Machine-learning estimates, not calculations

Compound; Space group; System; Functional; Remark; Result
sapphire (Al2O3); -; Si substituting for O neighboring Fe substituting for Al; ML-predicted DFT-HSE06; -; binding energy (positive if they attract) (Fe_Al(-1) + Si_O(-1) → Fe_Al–Si_O(-2)) 0.81 eV
alpha-CaF2; -; N substituting for F neighboring As substituting for F; ML-estimated DFT-HSE06; shallow levels aren't counted; transition level above valence band (0/-1) 5.03 eV
B1 MgO; -; In substituting for Mg neighboring Ga substituting for Mg; surrogate DFT-HSE06; -; binding energy (positive if they attract) (Ga_Mg(-1) + In_Mg(+1) → Ga_Mg–In_Mg(0)) 0.55 eV
cubic Y2O3; Ia-3; vacancy of Y next to interstitial Co; ML-predicted DFT-HSE06; -; binding energy (positive if they attract) (v_Y(0) + Co_i(+2) → v_Y–Co_i(+2)) 2.13 eV
baddeleyite-type HfO2; -; vanadium interstitial neighboring the H interstitial; ML-estimated DFT-HSE06; -; binding energy (positive if they attract) (Fermi level at the host's own trapped hole's level) -0.48 eV
B4 ZnO; -; Sn substituting for Zn neighboring an O-on-Zn antisite defect; ML-predicted DFT-HSE06; shallow levels aren't counted; transition level above valence band (+2/+1) 1.34 eV
zinc-blende ZnS; -; H interstitial neighboring the Cu interstitial; ML-DFT-HSE06; -; binding energy (positive if they attract) (Cu_i(+1) + H_i(+1) → Cu_i–H_i(+2)) -0.19 eV
Ga2O3; C2/m; N migration by the interstitial mechanism, β-phase, charge -1; surrogate DFT-HSE06; -; migration barrier 1.56 eV
zinc-blende GaP; F-43m, cubic; W diffusing interstitially, doubly positive; surrogate DFT-HSE06; -; migration barrier 1.46 eV
monoclinic ZrO2; -; Li interstitial neighboring Sr substituting for Zr; estimated DFT-HSE06; -; binding energy (positive if they attract) (Sr_Zr(0) + Li_i(+1) → Sr_Zr–Li_i(+1)) 0.34 eV
zinc-blende InP; F-43m, cubic; Ni interstitial neighboring the F interstitial; ML-predicted DFT-HSE06; shallow levels aren't counted; transition level above valence band (+1/0) 0.57 eV
zinc-blende BN; F-43m, cubic; migration of the Cd_B–V_B pair, net charge -4; ML-estimated DFT-r2SCAN; -; migration barrier 3.37 eV
Si-I; -; Cu interstitial neighboring a substitutional Te atom; ML-DFT-HSE06; shallow levels aren't counted; transition level above valence band (+2/+1) 0.32 eV
cassiterite (SnO2); -; Na interstitial neighboring Ti substituting for Sn; ML-predicted DFT-HSE06; -; binding energy (positive if they attract) (between neutral defects) 0.22 eV
antiferrodistortive SrTiO3; -; H interstitial neighboring Sn substituting for Sr; ML-DFT-HSE06; -; binding energy (positive if they attract) (between neutral defects) 0.36 eV
wurtzite GaN; -; Li interstitial neighboring a native Ga interstitial; estimated DFT-HSE06; shallow levels aren't counted; transition level above valence band (+2/0) 2.95 eV
zinc-blende GaAs; F-43m; Sn on Ga's site next to interstitial N; surrogate DFT-HSE06; -; binding energy (positive if they attract) (between neutral defects) 1.19 eV
diamond-cubic Ge; Fd-3m; Pt on Ge's site next to Sb on Ge's site; ML-DFT-HSE06; -; binding energy (positive if they attract) (Pt_Ge(-1) + Sb_Ge(+1) → Pt_Ge–Sb_Ge(0)) 0.47 eV
zinc-blende ZnTe; F-43m, cubic; Si diffusing interstitially, net charge +4; surrogate DFT-r2SCAN; -; migration barrier 1.4 eV
hexagonal GeO2; -; P substituting for Ge neighboring Mg substituting for Ge; surrogate DFT-HSE06; -; binding energy (positive if they attract) (Mg_Ge(-2) + P_Ge(+1) → Mg_Ge–P_Ge(-1)) 1.91 eV
zinc-blende ZnSe; F-43m, cubic; migration of the S_Se–V_Se pair, net charge 0; ML-estimated DFT-HSE06; -; migration barrier 2.33 eV
rock-salt ZrN; Fm-3m, cubic; migration of the Cd_Zr–V_Zr pair; ML-DFT-r2SCAN; -; migration barrier 3.39 eV
hexagonal La2O3; P-3m1, trigonal; O monovacancy neighboring Cd substituting for La; ML-predicted DFT-HSE06; -; binding energy (positive if they attract) (Cd_La(-1) + v_O(-1) → Cd_La–v_O(-2)) 0.8 eV
wurtzite BeO; P6_3mc, hexagonal; migration of the As_Be–V_Be pair, singly positive; surrogate DFT-r2SCAN; -; migration barrier 2.58 eV
4H-SiC; P63mc; Ag on C's site next to Ti on Si's site; surrogate DFT-HSE06; -; binding energy (positive if they attract) (Ag_C(+1) + Ti_Si(0) → Ag_C–Ti_Si(+1)) 1.07 eV
ordered Hf0.5Zr0.5O2; Pc, monoclinic; Co interstitial neighboring an O-on-Hf antisite defect, ordered mixed crystal; surrogate DFT-HSE06; -; binding energy (positive if they attract) (O_Hf(0) + Co_i(+2) → O_Hf–Co_i(+2)) 1.37 eV
alpha-SnO; -; Zn substituting for Sn neighboring F substituting for O; ML-estimated DFT-HSE06; -; binding energy (positive if they attract) (F_O(+1) + Zn_Sn(-1) → F_O–Zn_Sn(0)) 0.45 eV
WS2; P63/mmc; Pd migration by the interstitial mechanism, bulk 2H, charge +1; ML-predicted DFT-HSE06; -; migration barrier 0.79 eV
alpha-quartz SiO2; P3_221, trigonal; Si monovacancy neighboring Sn substituting for Si; surrogate DFT-HSE06; shallow levels aren't counted; transition level above valence band (-1/-2) 4.95 eV
ZrSiO4; I4_1/amd, tetragonal; K substituting for Si neighboring Al substituting for Si; surrogate DFT-HSE06; shallow levels aren't counted; transition level above valence band (+1/0) 0.91 eV
beta-Si3N4; -; C interstitial neighboring Ge substituting for Si; ML-predicted DFT-HSE06; shallow levels aren't counted; transition level above valence band (-1/-2) 3.87 eV
zinc-blende AlAs; F-43m, cubic; H interstitial neighboring the Cr interstitial; ML-DFT-HSE06; -; binding energy (positive if they attract) (Cr_i(0) + H_i(-1) → Cr_i–H_i(-1)) 0.51 eV